Output of a DFT surrogate for materials that may not exist

| formula | space group | method | result |
|---|---|---|---|
| Ge1 O9 S2 Te1 | P-1, no. 2 | ML-r2SCAN | r2SCAN band gap before spin-orbit correction 4.06 eV |
| Ni1 Np2 S8 Zr2 | C2/m, no. 12 | ML-r2SCAN | CIELAB lightness 60.7 |